ML estimates for possibly hypothetical materials (not calculations)

Calculations on the Sr0.8Zn0.2O/GaN heterojunction with ML-r²SCAN with hybrid band edges (remark: a learned potential made the glass; this method failed a lab check) yield an electron tunneling barrier of 0.87 eV.
With ML-r²SCAN with HSE06's shift, we obtain for amorphous Al60La23Si17 oxynitride with 13% N (remark: a learned potential made the glass; this method failed a lab check) a predicted Tauc gap of 5.27 eV.
Calculations on Au2Bi on AlGaSb2(110) with ML-r²SCAN yield a γ_int of 0.28 J/m².
Calculations on a-(ZnO)0.51(WO3)0.32(HfO2)0.17 with ML-r²SCAN+rVV10 (remark: a learned potential made the glass) yield a formation energy E_f of -2.28 eV atom⁻¹.
With ML-r²SCAN, we obtain for a neutral missing C atom in Au2CSe [No. 63] (C-rich) a defect formation enthalpy ΔH_f of 1.79 eV.
Calculations on Nd3CoGaSe7 [No. 173] with ML-r²SCAN (remark: 4f levels left out) yield a predicted bandgap of 0.71 eV.
Calculations on As and Sr on each other's sites in Sr3Zr4Sn(AsO4)8 [No. 8] (charge: 0) with ML-r²SCAN yield a formation energy of a pair of neighbouring anti-site defects of 3.45 eV.
With ML-r²SCAN+rVV10, we obtain for BaAg2GeTe3Se [P1] a shear modulus G of 12.5 GPa.
Calculations on SrWO4(001) covered by PdHg(101) with ML-r²SCAN+rVV10 (remark: this method failed a lab check) yield a work of interfacial separation of 0.50 J/m².
With ML-r²SCAN with HSE06 band edges, we obtain for F on the S site in FePtS [No. 14] (remark: further charges may be stable) a charge-state transition level (+1/0) referenced to the VBM of 0.56 eV.
Calculations on CrNi3Sb4 [No. 164] with ML-r²SCAN yield an E_f of -0.18 eV atom⁻¹.
With ML-r²SCAN+rVV10 with HSE06 band edges, we obtain for the Ta2Se/monolayer MoSSe (Se side down) contact (remark: this method failed a lab check) an n-SBH of 0.41 eV.
With ML-r²SCAN with HSE06's shift, we obtain for a-(HfO2)0.519(Al2O3)0.235(ZrO2)0.247 (remark: a learned potential made the glass; this method failed a lab check) a predicted Tauc gap of 5.46 eV.
Calculations on bilayer YGaBr with ML-r²SCAN+rVV10 (remark: this method failed a lab check) yield an interlayer separation energy of 0.238 J/m².
Calculations on KSrIr3Si3 [No. 216] with ML-r²SCAN+rVV10 yield a predicted bandgap of 0.00 eV.
Calculations on Sr7CaSb16Te32 [Pbca] with ML-r²SCAN yield an E_f of -0.66 eV atom⁻¹.
Calculations on a Ca2Mn2Ta2C(001) slab [No. 12] with an ML model of the study of adsorption in HSE06+D4 (starting from r²SCAN's structures) yield a HSE06-D4 E_ad of N of -1.30 eV.
With ML-r²SCAN, we obtain for BaBi [No. 2] an average linear thermal expansion coefficient at 300 K of 17.1 ppm/K.
Calculations on Ru on Be's site in Be2Ge2As3P [C2] with an ML model of the study of a defect (r²SCAN, against HSE06's band edges) (remark: further charges may be stable) yield a defect formation energy for a midgap Fermi level, minimized over the allowed atomic chemical potentials of 2.47 eV.
With ML-HSE06, we obtain for RbPbCl3 [Pm-3m] a predicted bandgap of 2.51 eV.
With ML-HSE06, we obtain for Al on the Mg site in Ba2MgC6O6N6 [No. 148] (remark: further charges may be stable) a charge-state transition level (0/−1) referenced to the VBM of 5.35 eV.
With ML-r²SCAN, we obtain for Zn2FePt4W5 [Pmmm] a predicted bandgap of 0.00 eV.
With ML-r²SCAN+rVV10 with HSE06 band edges, we obtain for the Pt(100)/monolayer MoTe2 contact (remark: this method failed a lab check) an n-SBH of 0.82 eV.
Calculations on a dilute Cu solute in Au [Fm-3m] with ML-r²SCAN yield a solution energy relative to the elemental solute of 0.02 eV.
With ML-PBEsol, we obtain for GdIr2B2C [R-3c] a resistivity ρ at 300 K of 36.1 μΩ·cm.
With ML-PBEsol, we obtain for Sr2Au4GaGe3 [P-4m2] a B_0 of 84 GPa.
With ML-r²SCAN, we obtain for MgCrO4 [No. 141] an electron band mass of 1.78 m_0.
With ML-r²SCAN, we obtain for a La2PtRuO6(11-20) slab [No. 160] a valence band maximum below the vacuum level of 3.91 eV.
Calculations on Rb4Ta2CuHgPCl13 [No. 141] with ML-r²SCAN+rVV10 yield an electron band mass of 2.01 m_0.
Calculations on Co48Zn37Hf15 amorphous alloy (at.%) with ML-r²SCAN (remark: a learned potential made the glass) yield a mass density (ρ) of 9.95 g/cc.
Calculations on KMgTe [Pnma] with ML-r²SCAN yield a B_0 of 16.1 GPa.
Calculations on the (110) surface of GdYCo4B4 [P4/mmm] with ML-r²SCAN yield a γ_surf of 2.25 J/m².